Learned estimates of DFT results (not simulated directly):

We ran ML-r2SCAN+rVV10 on Fr₂Rb₂Mo₂Br₁₁Cl in P3 (remark: without LO-TO splitting) and found that its highest optical phonon frequency at Γ is 290 cm⁻¹.

We ran ML-r2SCAN+rVV10 on Li₂FrSmBr₆ in Fm3̄m and found that its hole eff. mass is 1.57 mₑ.